These calculated values have been blurred a little, so none is exact

formula & space group & case & theory & remark & result \\
\hline
beta-Si3N4 & - & Si-on-N antisite complexed with substitutional Mg on the Si site & approximate HSE & - & (+/0) donor level above the valence band 2.87 eV \\
4H-SiC & - & substitutional Sc on the Si site complexed with substitutional Mg on the Si site & approximate HSE & - & (-/2-) double acceptor level above the valence band 0.93 eV \\
hexagonal GaN & - & substitutional Si on the Ga site complexed with substitutional C on the Ga site & approximate HSE & at or just beyond a band edge in HSE06 & (+/0) donor level above the valence band 2.95 eV \\
baddeleyite-type HfO2 & - & substitutional N on the O site complexed with substitutional C on the O site & approximate HSE & a level of C_O–N_O may be missing & (2+/+) double donor level above the valence band 3.28 eV \\
α-Al2O3 & R-3c & Ca on Al's site next to interstitial Cu & approximate HSE & - & (+/0) donor level above the valence band 3.44 eV \\
cuprite Cu2O & - & substitutional Na on the Cu site complexed with substitutional N on the O site & approximate HSE & - & (0/-) acceptor level above the valence band 1.04 eV \\
wurtzite AlN & - & substitutional Mg on the Al site complexed with substitutional C on the N site & approximate HSE & - & (-/2-) double acceptor level above the valence band 2.87 eV \\
α-quartz SiO2 & P3221 & K interstitial & approximate HSE & the host may rearrange around K_i(-1) & (+/-) transition level above the valence band 6.61 eV \\
baddeleyite (ZrO2) & - & substitutional La on the Zr site complexed with substitutional Cl on the O site & approximate HSE & - & (0/-) acceptor level above the valence band 4.96 eV \\